Output of a DFT surrogate for known or invented materials (not first-principles results)

Q: What does ML-r2SCAN+rVV10 give for single-layer MoSSe (S side down) in contact with VN(100)?
A: The unrelaxed interfacial cleavage energy is 0.72 J/m2.

Task: estimate the ML-r2SCAN+rVV10 result for single-layer PdSe2 in contact with Ru(10-11).
Answer: unrelaxed interfacial cleavage energy 4.43 J/m2